Surrogate-model predictions

germanium, Cl-on-Ge substitution as a nearest neighbour of the S-on-Ge substitution / surrogate HSE06 / binding energy (positive if they attract) (Cl_Ge(+2) + S_Ge(+1) → Cl_Ge–S_Ge(+3)): 2.07 eV